Crystal & Functional & Density (d) [g/cm3] \\
\hline
a-(SiO2)0.743(Ta2O5)0.143(TiO2)0.114 & an ML model of a learned potential & 3.47 \\
a-Ge22As25Se9S44 (at.%) & an ML model of a learned potential & 3.29 \\
a-Sc0.94Al0.06O0.797N0.468 & an ML model of a learned potential & 3.89 \\
amorphous Si90Ti10 oxynitride with 7% N & an ML model of a learned potential & 2.31 \\
amorphous Sb67La24Sr9 oxide & an ML model of a learned potential & 4.92 \\
a-Ge0.67Sr0.33O1.094N0.384 & an ML model of a learned potential & 4.13 \\
a-(SiO2)0.41(MgO)0.3(TiO2)0.29 & an ML model of a learned potential & 2.99 \\
amorphous Al51Si29Y20 oxide & an ML model of a learned potential & 3.21 \\
a-Al15As38Se47 (at.%) & an ML model of a learned potential & 4.18 \\
a-Si0.98Sc0.02O1.652N0.225 & an ML model of a learned potential & 2.35 \\
amorphous As17Se69S14 & an ML model of a learned potential & 3.86 \\
a-As31Se24S45 (at.%) & an ML model of a learned potential & 3.30 \\
a-Sb16Te38S46 (at.%) & an ML model of a learned potential & 4.53 \\
amorphous As44Sc41Ti15 oxide & an ML model of a learned potential & 3.85 \\
a-Si0.78Ta0.18Sr0.04O1.757N0.195 & an ML model of a learned potential & 3.33 \\
a-Ge10Se26S64 (at.%) & an ML model of a learned potential & 2.68 \\
a-(SiO2)0.658(La2O3)0.201(Sc2O3)0.141 & an ML model of a learned potential & 3.99 \\
amorphous Si89Mg11 oxynitride with 9% N & an ML model of a learned potential & 2.35 \\
a-Ge4Sb5Se91 (at.%) & an ML model of a learned potential & 4.21 \\
a-Ga9Si41As11S39 (at.%) & an ML model of a learned potential & 2.78 \\
a-(SrO)0.67(SiO2)0.283(Y2O3)0.047 & an ML model of a learned potential & 4.09 \\
a-(SiO2)0.528(TiO2)0.348(Ta2O5)0.062(Al2O3)0.062 & an ML model of a learned potential & 3.25 \\
amorphous Ge46Ga8Si4Se34Te8 & an ML model of a learned potential & 4.73 \\
amorphous As22Ge11Te67 & an ML model of a learned potential & 5.36 \\
a-(Ga2O3)0.72(Sc2O3)0.28 & an ML model of a learned potential & 4.19 \\
amorphous Se66Cr34 oxynitride with 34% N & an ML model of a learned potential & 3.74 \\
a-Ge37Si22Se41 (at.%) & an ML model of a learned potential & 4.06 \\
amorphous Y49Si45Sc6 oxynitride with 27% N & an ML model of a learned potential & 4.14 \\
a-Sb27Te45Se28 (at.%) & an ML model of a learned potential & 5.67 \\
amorphous As19Sb10Se71 & an ML model of a learned potential & 4.50 \\
a-(SiO2)0.936(Sc2O3)0.064 & an ML model of a learned potential & 2.29 \\
a-Si0.62Mg0.35Y0.03O0.869N0.511 & an ML model of a learned potential & 2.85 \\